Values estimated by a neural network for real and hypothetical materials (not simulated directly).

## film of Ga (010) on HfO2 (001) (baddeleyite structure)
ML-r2SCAN+rVV10 with HSE06 band edges results
n-type Schottky barrier height: 1.52 eV